Estimates, from a fitted model

Columns: ML-estimated ionization energy IE [eV]; ML-estimated formation energy [eV/atom]; ML-estimated Young's modulus [GPa]
iridium tetraiodide (space group Pa-3) = 5.72 -0.16 26.4
cobalt hafnium sulfide CoHfS3 = 6.17 -1.21 87
sodium zinc fluoride Na2ZnF4 = 8.10 -2.88 60
strontium lithium tungsten nitride Sr4LiW2N7 = 4.01 -1.02 106
Tl3Sb2I9 = 5.97 -0.45 19.3
gallium iron oxide Ga2Fe4O9 = 6.74 -1.88 210
sodium lithium antimonide NaLi2Sb = 3.73 -0.66 53
EuLa2Se4 = 4.42 -2.30 76
ZrS1.7Se0.3 = 6.79 -1.73 63
Rb3As2I9 = 5.76 -0.83 16.4
Zn1.8Sn0.2N2 = 5.56 -0.08 181
Cs2MgAgC5S5N5 = 6.50 -0.25 19.9
C6Sc6 (space group Pbca) = 3.57 -0.68 227
rubidium tin fluoride Rb4SnF6 = 5.73 -2.74 25.4
tellurium dibromide = 6.25 -0.32 19.0
scandium indium oxide Sc0.5In1.5O3 = 7.11 -2.43 189
calcium indium phosphide Ca3InP3 = 4.04 -1.10 80
CH6NSnF0.75I2.25 = 5.54 -0.46 14.2
potassium calcium arsenide KCaAs = 3.38 -0.99 35.2
copper iodide Cu2I = 5.22 -0.17 37.8
cesium thallium chloride Cs3TlCl6 = 7.15 -1.75 13.4
EuBr3 = 6.57 -2.03 28.8
Zr0.8Ge0.2O2 = 8.37 -3.43 194
K0.04Na0.96HF2 = 9.83 -2.40 30.3